Estimates, from a fitted model

ML-estimated melting point [kelvin]:
CuO4Se | 854
BrN3 | 264
DyNa2Br5 | 859
Nb11Zr (Cmmm, no. 65) | 2369
SrMg | 922
Tl2SeI3Br | 526
MoNb4Sr7O20 | 1879
BeAg2O2 | 1301
ZnK2Si5O12 | 1330
K0.58Cs0.42Cl | 937
CdNaF3 | 1107
POF3 (phosphoryl fluoride) | 300
EuCa2Br7 | 939
LaP1.99As0.01 | 1682
Li3In5Se9 | 1156
TcAgTe4 | 1039